Machine-learning estimates.

When AgNb₂Sb₃ (space group #123) is calculated with ML-DFT (r2SCAN), the Drude plasma energy ħΩ_p is 4.0 eV. When the interface between MgGa₂ and diamond(001) is calculated with ML-r2SCAN with HSE06 band edges (remark: this method failed a lab check), the Schottky barrier Φ_n is 4.5 eV. When Cs₂Zr(IO₃)₆ (space group #148) is calculated with ML-hybrid DFT (HSE06), the electronic contribution to the dielectric constant is 3.5. We ran ML-DFT (r2SCAN) on scandium dissolved at low concentration in Fe (space group #225) and found that its enthalpy of solution from the pure element is 0.7 eV.